Estimated by a model fitted to DFT

surrogate HSE06 run on wurtzite AlN in P63mc, Al_N-Ga_Al pair (remark: shallow levels aren't counted) finished: transition level for -1/-2 relative to the VBM = 4.68 eV
estimated HSE06 run on monoclinic ZrO2, single Se atom replacing O immediately neighbouring substitutional In on the Zr site (remark: shallow levels aren't counted) finished: transition level for +1/-1 relative to the VBM = 1.91 eV